(110) CaNb2Mg2 surface (Cmm2, orthorhombic)
functional: ML-r2SCAN+rVV10
electron work function: 3.3 eV

Sr3V6O6N8 (P-3, trigonal)
functional: ML-r²SCAN
remark: without LO-TO splitting
ω_max(Γ): 1041 cm^-1